Na6GeO5 [No. 107] was studied in ML-r²SCAN, where its distance to the next conduction band equals 3.08 eV.

Within ML-r²SCAN, InPSe3S [No. 1] is found to have an estimated least direct gap with spin-orbit coupling of 2.25 eV.